Crystal, Symmetry, Theory, Result
Mo2P2O7, C2/c, ML-DFT-HSE06, electronic permittivity 3.42
Be6TiGe2O12, P-1, ML-DFT-r2SCAN, electronic permittivity 3.46
Al3NbO6, P63/mmc, ML-DFT-r2SCAN, electronic permittivity 4.39
YGeTaO6, P2_12_12_1, ML-DFT-HSE06, electronic permittivity 3.97
AgCd2F5, Cmcm, ML-DFT-r2SCAN, electronic permittivity 2.58
YLaO3, Pnma, "ML-HSE06, on the structure from r2SCAN", electronic permittivity 4.04
NaGaSe2, R-3m, ML-DFT-HSE06, electronic permittivity 6.88
MnScSe2, I-42d, ML-r2SCANh, electronic permittivity 5.70
K2Sb2Se5S5, Cc, ML-DFT-r2SCAN, electronic permittivity by r2SCAN 5.83
Ca18OsO19, R-3, ML-DFT-HSE06, electronic permittivity 3.50
In3AsSe2S, Cm, ML-r2SCAN and r2SCAN+rVV10, electronic permittivity 7.52
Ho2CCl2, P-3m1, ML-DFT-r2SCAN, electronic permittivity 6.51